amorphous Te42Se58 by ML-r2SCAN (remark: a learned potential made the glass) -> static dielectric constant ε0 21.7
InGaAs (37.5% In)/ZnS heterostructure, pseudomorphic on Hg₀.₃₁₂₅Mg₀.₆₈₇₅S(001) by ML-HSE06+SOC (remark: this method failed a lab check) -> electron barrier from In₀.₃₇₅Ga₀.₆₂₅As into ZnS 0.56 eV
intermetallic Sr₃Rh (space group Cmcm) by ML-PBEsol+SOC -> bulk resistivity at room temperature 30.9 μΩ-cm
Nb (110)/ThH2-structured Pt₂Si (112) by ML-r2SCAN+rVV10 (remark: this method failed a lab check) -> interfacial work of separation 4.20 J m⁻²
intermetallic V₅La₃ (space group P6₃/mcm), neutral La vacancy (Vac_{La}), La-rich conditions by ML-r2SCAN -> defect formation energy 1.71 eV
TlBiS₂ (101̄4) (R3̄m) deposited on TbNiSb (110) (F4̄3m) by ML-r2SCAN+rVV10 (remark: this method failed a lab check) -> interfacial work of separation 1.41 J m⁻²
crystalline Ru3WC4 on amorphous SiO2 by ML-r2SCAN (remark: a learned potential made the glass; this method failed a lab check) -> effective metal work function 4.38 eV
Cu₃Au (111)/HfO₂ (100) (polar orthorhombic hafnia type) by ML-r2SCAN+rVV10 with HSE06 band edges -> n-SBH 1.94 eV
lanthanum copper lutetium oxide LaCu₂LuO₅ (space group Pna2₁) by ML-r2SCAN -> E_f -2.41 eV/atom
NiAl(110) on B2O3(01−11) (trigonal boria structure) by ML-r2SCAN+rVV10 with HSE06 band edges -> n-SBH 3.33 eV
Sc₀.₈₆Al₀.₁₄O₀.₇₆₆N₀.₄₉ glass by ML-r2SCAN+rVV10 (remark: a learned potential made the glass) -> elastic modulus (E) 149 GPa
yttrium nickel telluride Y₄NiTe₃ (space group R3̄m) by ML-r2SCAN+rVV10 -> elastic shear modulus 32.1 GPa
Ca2SnS3 (space group Immm) by ML-r2SCAN -> isotopically pure average lattice thermal conductivity at 300 K (r2SCAN, BTE) 3.4 W/m·K
strontium manganese gallium selenide Sr₂MnGaSe₅ (space group P1), Sr vacancy (VSr), at the chemical potential limit most favorable to the defect by ML-r2SCAN+rVV10 with HSE06 band edges (remark: further charges may be stable) -> formation energy for EF in the middle of the band gap 1.35 eV
Pb31ZnSe32 (space group Pm-3m) by ML-r2SCAN+rVV10 -> elastic shear modulus 29.8 GPa
intermetallic AgZn₂Al₂ (space group R3̄m) by ML-r2SCAN -> ħω_p 8.01 eV
C₃H₃Cu₃O₃N₃ (space group Pnma) by ML-HSE06 -> predicted VBM–CBM gap 3.12 eV
Nb (110)/lithium metasilicate-structured Li₂SiO₃ (100) by ML-r2SCAN+rVV10 with HSE06 band edges -> n-SBH 2.08 eV
SrCu2SiS4 (space group P3121), Sr migration by the interstitial mechanism, charge: 1, path: the easiest by ML-r2SCAN on a learned potential's paths -> activation energy for migration 0.80 eV
intermetallic Ni₄Cu₂V (space group C2/m) by ML-r2SCAN -> elastic shear modulus 81 GPa
Ge₂₅Si₁₄S₆₁ glass by an ML model of a learned potential -> ρ_mass 2.50 g/cm³
Ca8Hf17N25 (space group R-3) by ML-PBEsol -> bulk modulus B0 206 GPa
Ba₀.₅Ca₀.₅Zr₀.₅Hf₀.₅O₃/KTaO₃ heterostructure, pseudomorphic on Ca₀.₅Pb₀.₅Zr₀.₅Hf₀.₅O₃(001) by an ML model of a dielectric-dependent hybrid+SOC (remark: this method failed a lab check) -> hole barrier from Ba₀.₅Ca₀.₅Zr₀.₅Hf₀.₅O₃ into KTaO₃ -0.42 eV
Cd₃Ca₉Te₈S₄ (space group C2) by ML-r2SCAN0 -> predicted VBM–CBM gap 3.67 eV